ML estimates for possibly hypothetical materials

cubic IrRuCrGe [F-43m, no. 216]; ML-r2SCAN; speed of sound (longitudinal) 5.51 km s⁻¹
orthorhombic Al6Ir5La [Immm, no. 71]; ML-r2SCAN; speed of sound (longitudinal) 5.14 km s⁻¹
monoclinic CaBeC2O6 [Pc, no. 7]; ML-r2SCAN; speed of sound (longitudinal) 7.19 km s⁻¹
orthorhombic Ni20Y6La9 [Pmma, no. 51]; ML-r2SCAN; speed of sound (longitudinal) 3.95 km s⁻¹
rhombohedral CuW3Sc2 [R-3m, no. 166]; ML-r2SCAN; speed of sound (longitudinal) 4.74 km s⁻¹
cubic CaZrF6 (calcium zirconium hexafluoride) [Fm-3m, no. 225]; ML-r2SCAN; speed of sound (longitudinal) 6.03 km s⁻¹
monoclinic MnZn4Se5 [Cm, no. 8]; ML-r2SCAN; speed of sound (longitudinal) 4.38 km s⁻¹
trigonal MnMgPbCl6 [P-31c, no. 163]; ML-r2SCAN+U; speed of sound (longitudinal) 4.07 km s⁻¹
HfNi2B4 [Cm]; ML-r2SCAN; speed of sound (longitudinal) 6.96 km s⁻¹
orthorhombic Pd2MnLa3 [Pmmm, no. 47]; ML-r2SCAN; speed of sound (longitudinal) 3.30 km s⁻¹
monoclinic Ag9As7Se3S15 [P2_1, no. 4]; ML-r2SCAN; speed of sound (longitudinal) 3.16 km s⁻¹
YCoIr2C [P4/mmm]; ML-r2SCAN; speed of sound (longitudinal) 5.10 km s⁻¹
orthorhombic Ga2PtCa [Cmcm, no. 63]; ML-r2SCAN; speed of sound (longitudinal) 3.88 km s⁻¹
tetragonal Zn9PdRu2 [P4/mmm, no. 123]; ML-r2SCAN; speed of sound (longitudinal) 4.81 km s⁻¹
orthorhombic Pt7Ir2Al16Ti6 [Amm2, no. 38]; ML-r2SCAN; speed of sound (longitudinal) 5.50 km s⁻¹
tetragonal Rh2SrTi3 [P4/mmm, no. 123]; ML-r2SCAN; speed of sound (longitudinal) 4.82 km s⁻¹